Formula & Method & Remark & Electron barrier from the first layer into the second [eV] \\
\hline
β-In$_{0.25}$Ga$_{1.75}$O$_3$/β-Al$_{1.25}$In$_{0.25}$Ga$_{0.5}$O$_3$ heterojunction grown on β-Ga$_2$O$_3$($\bar{2}$01) & an ML model of a dielectric-dependent hybrid + spin-orbit coupling & this method failed a lab check & 0.8 \\